Estimated by a model fitted to DFT

- I-42d CuAlTe2(110) on R-3m KDyS2(10-14): estimated r²SCAN+rVV10 work of separation W_sep 0.51 J/m^2
- tetragonal Nb₃Si (100)/orthorhombic ScAlN₂ (010) [wurtzite (10-10)]: estimated r²SCAN+rVV10 (remark: this method failed a lab check: work of separation) work of separation W_sep 2.93 J/m^2
- D03 LaMg₃ (110)/orthorhombic Ti₃B₄ (001): estimated r²SCAN+rVV10 work of separation W_sep 2.2 J/m^2
- trigonal V₆C₅ (0001)/cubic ScPt₃ (111): estimated r²SCAN+rVV10 work of separation W_sep 4.63 J/m^2
- D03 LaMg₃ (100)/cubic BeSe (100): estimated r²SCAN+rVV10 (remark: this method failed a lab check: work of separation) work of separation W_sep 1.39 J/m^2
- cubic YP (100)/rhombohedral SrCN₂ (011̄2): estimated r²SCAN+rVV10 (remark: this method failed a lab check: work of separation) work of separation W_sep 0.98 J/m^2
- CsCl-type YAg (100)/face-centered cubic Pt (111): estimated r²SCAN+rVV10 work of separation W_sep 5.08 J/m^2
- tetragonal PaAs₂ (001)/tetragonal ZnSiAs₂ (100): estimated r²SCAN+rVV10 (remark: this method failed a lab check: work of separation) work of separation W_sep 0.67 J/m^2
- D8m W₅Si₃ (110)/face-centered cubic Pd (111): estimated r²SCAN+rVV10 work of separation W_sep 4.83 J/m^2
- hexagonal ScB₂ (112̄0)/hexagonal GaN (112̄0): estimated r²SCAN+rVV10 (remark: this method failed a lab check: work of separation) work of separation W_sep 3.01 J/m^2
- hexagonal La (0001)/trigonal GeO₂ (101̄0): estimated r²SCAN+rVV10 (remark: this method failed a lab check: work of separation) work of separation W_sep 3.61 J/m^2
- face-centered cubic Pd (111)/cubic SrTiO₃ (110): estimated r²SCAN+rVV10 (remark: this method failed a lab check: work of separation) work of separation W_sep 1.28 J/m^2
- cubic TmMg (100)/α-Li₃N (101̄0): estimated r²SCAN+rVV10 (remark: this method failed a lab check: work of separation) work of separation W_sep 1.76 J/m^2
- cubic SrN₂O₆ (110)/cubic GaSb (110): estimated r²SCAN+rVV10 work of separation W_sep 0.29 J/m^2
- L12 NbRh₃ (110)/rhombohedral perovskite PrAlO₃ (112̄0): estimated r²SCAN+rVV10 (remark: this method failed a lab check: work of separation) work of separation W_sep 2.42 J/m^2
- P-3m1 Nd2O2Se(0001) on P-421m BaS3(101): estimated r²SCAN+rVV10 work of separation W_sep 0.73 J/m^2
- P42/mnm MgH2(100) on R-3m CaCN2(11-20): estimated r²SCAN+rVV10 work of separation W_sep 0.57 J/m^2
- face-centered cubic Pt (111)/orthorhombic FeAl₆ (001): estimated r²SCAN+rVV10 work of separation W_sep 5 J/m^2
- tetragonal CoPt (001)/L12 TmIn₃ (110): estimated r²SCAN+rVV10 work of separation W_sep 3.27 J/m^2
- CaCu5-type YCo₅ (101̄0)/cubic Pd₃Sn (111): estimated r²SCAN+rVV10 work of separation W_sep 3.04 J/m^2
- hexagonal Nb₅N₆ (101̄0)/tetragonal ZrS (001): estimated r²SCAN+rVV10 work of separation W_sep 2.01 J/m^2
- tetragonal Pt₂Si (101)/cubic SrMg (111): estimated r²SCAN+rVV10 work of separation W_sep 2.63 J/m^2
- B2 PrHg (111)/cubic Ca₃BiN (110): estimated r²SCAN+rVV10 (remark: this method failed a lab check: work of separation) work of separation W_sep 1.6 J/m^2
- Ba (110) deposited on CaMoO₄ (112): estimated r²SCAN+rVV10 (remark: this method failed a lab check: a work of adhesion's change between two substrates) work of separation W_sep 1.29 J/m^2